{"compound": "amorphous Ge21S49Se30", "method": "ML-r²SCAN+D3", "remark": "a learned potential made the glass", "estimated gap without tail states [eV]": 2.1}
{"compound": "glassy Pb17S56Si27", "method": "ML-r²SCAN+D3", "remark": "a learned potential made the glass", "estimated gap without tail states [eV]": 2.3}